# Values estimated by a neural network (not simulated directly)

Crystal & Symmetry & System & Functional & Remark & Result \\
\hline
rhombohedral CuHfO₃(11-20) surface & R3c & - & ML-r²SCAN & - & ionization potential (IP) 6.03 eV \\
a-Zr-Hf-O-N (cation ratio Zr:Hf = 80:20, N/(N+O) = 0.14) & - & - & ML-r2SCAN+rVV10 & a learned potential made the glass & formation energy -3.37 eV atom⁻¹ \\
a-Si₀.₅₂Al₀.₄₃Sc₀.₀₅Ox & - & - & ML-r²SCAN & a learned potential made the glass & formation energy -3.02 eV atom⁻¹ \\
SrSc2O4 & Pnma & Sr and Sc on each other's sites, charge: 0 & ML-r²SCAN & - & site-exchange energy for two neighboring atoms 2.44 eV \\